Surrogate-model predictions

| compound | functional | remark | work of separation [J/m²] |
|---|---|---|---|
| I-42d SiO2 (100) with a R-3c Ga2O3 (10-11) overlayer | ML-r2SCAN+rVV10 | - | 2.11 |
| P-3m1 MgCl2(0001) on F-43m YPtSb(110) | ML-r2SCAN+rVV10 | - | 0.32 |
| Fm-3m Rb2O (111) with a P42/mnm SnO2 (101) overlayer | ML-r2SCAN+rVV10 | - | 0.79 |
| Pm-3m YZn(100) on P-6m2 TaN(11-20) | ML-r2SCAN+rVV10 | - | 3.26 |
| P42/mnm TaO2 (101) with a Pm-3m NdB6 (111) overlayer | ML-r2SCAN+rVV10 | - | 1.95 |
| NbSi2 (11−21) covered by Sn (100) | ML-r2SCAN+rVV10 | this method has passed no lab check, and failed one on pairs that react | 1.76 |
| Fm-3m Ni(111) on Fm-3m ZrO2(110) | ML-r2SCAN+rVV10 | this method failed a lab check: work of separation | 1.47 |
| Pnnm RuP2 (010) with a P63/mmc MgMoN2 (10-10) overlayer | ML-r2SCAN+rVV10 | - | 1.98 |
| Cmcm Pd3Te2(110) on Fdd2 PtF4(110) | ML-r2SCAN+rVV10 | this method failed a lab check: work of separation | 1.4 |
| Im-3m Cr(100) on Cmc21 Sr2Nb2O7(010) | ML-r2SCAN+rVV10 | this method failed a lab check: work of separation | 1.49 |
| Cmcm SrSn (010) with a P4/mmm NbRu (101) overlayer | ML-r2SCAN+rVV10 | - | 1.97 |
| Fm-3m AgCl (100) with a P63/mmc Co (0001) overlayer | ML-r2SCAN+rVV10 | this method failed a lab check: work of separation | 1.2 |
| Fm-3m NaBr (100) with a R-3m MoB2 (10-11) overlayer | ML-r2SCAN+rVV10 | this method failed a lab check: work of separation | 0.68 |
| Pm-3m TmTl(111) on P-3m1 MgBe2N2(0001) | ML-r2SCAN+rVV10 | this method failed a lab check: work of separation | 1.15 |
| P-6m2 TaN(10-10) on Fm-3m La(100) | ML-r2SCAN+rVV10 | - | 2.67 |
| Fm-3m LaS (100) with a P4/mbm V3B2 (201) overlayer | ML-r2SCAN+rVV10 | - | 2.05 |
| I-4 ZnAl2Se4 (100) with a Fd-3m YPt2 (100) overlayer | ML-r2SCAN+rVV10 | this method failed a lab check: work of separation | 1.23 |
| R-3m RbHoSe2 (10-14) with an Im-3m Fe (110) overlayer | ML-r2SCAN+rVV10 | this method failed a lab check: work of separation | 1.3 |
| Fm-3m InTe (111) with a Fm-3m Ir (100) overlayer | ML-r2SCAN+rVV10 | - | 2.79 |
| P4/mbm Mo3B2 (110) with a P-3m1 Ti2O (01-11) overlayer | ML-r2SCAN+rVV10 | - | 4.48 |
| BeAl2O4 (100) covered by Ta (110) | ML-r2SCAN+rVV10 | this method failed a lab check: a work of adhesion's change between two substrates | 2.01 |
| P63/mmc Re (10-11) with a Pm-3m TiRu (111) overlayer | ML-r2SCAN+rVV10 | - | 4.98 |
| I4/mcm Ta2Si(101) on P4mm BaTiO3(210) | ML-r2SCAN+rVV10 | this method failed a lab check: work of separation | 2.32 |
| Fm-3m CaF2 (111) with a Fdd2 Au2O3 (100) overlayer | ML-r2SCAN+rVV10 | - | 0.42 |
| P21/m Ta2Se3 (10-1) with a Fm-3m Ca (111) overlayer | ML-r2SCAN+rVV10 | - | 1.43 |
| Cmcm TlI (001) with a Fd-3m LuIr2 (110) overlayer | ML-r2SCAN+rVV10 | this method failed a lab check: work of separation | 1.41 |
| Fd-3m Ge (111) with a R-3m Th3N4 (01-15) overlayer | ML-r2SCAN+rVV10 | - | 1.79 |
| Fd-3m HfW2(100) on P21/m HfS3(001) | ML-r2SCAN+rVV10 | this method failed a lab check: work of separation | 2.84 |
| Pn-3m SiC2N4 (110) with a Pm-3m ScPt (110) overlayer | ML-r2SCAN+rVV10 | this method failed a lab check: work of separation | 0.96 |
| LaPO4 (001) covered by Cu (111) | ML-r2SCAN+rVV10 | this method failed a lab check: a work of adhesion's change between two substrates | 0.71 |
| P4/nmm CaHI (001) with a P42/nmc HfO2 (100) overlayer | ML-r2SCAN+rVV10 | - | 0.31 |
| P-4m2 InGaP2 (112) [zincblende (110)] with a P63/mmc Zr3Al3C5 (0001) overlayer | ML-r2SCAN+rVV10 | this method failed a lab check: work of separation | 2.03 |